| compound | symmetry | functional | remark | result |
|---|---|---|---|---|
| melt-quenched amorphous 61.4SnO<sub>2</sub>-20.5In<sub>2</sub>O<sub>3</sub>-10.8WO<sub>3</sub>-7.2SiO<sub>2</sub> (mol%) | - | ML-r2SCAN | a learned potential made the glass | static dielectric constant ε<sub>0</sub> 14.7 |
| KBeBrCl2 | Pnma | ML-DD-RSH-CAM with spin-orbit coupling | - | estimated energy band gap 8.64 eV |